# Output of a DFT surrogate for materials that may not exist

ML-r2SCAN+rVV10 run on CaOS [I4/mmm], (101) slab, from the bulk band edges finished: ionization energy = 4.50 eV
ML-DFT-HSE06 run on BaMg8Cd7Te8S8 [P1] finished: predicted band gap = 2.34 eV
ML-r2SCAN+rVV10 run on GdAlO3(001) (Pnma) on CuGaSe2(103) (I-42d), fit 2 (remark: this method failed a lab check) finished: work of separation = 1.12 J/m²
ML-r2SCAN+rVV10 with HSE06 band edges run on CaS(100) (Fm-3m) covered by NiGe(001) (Pnma) (remark: this method failed a lab check) finished: electron barrier = 1.10 eV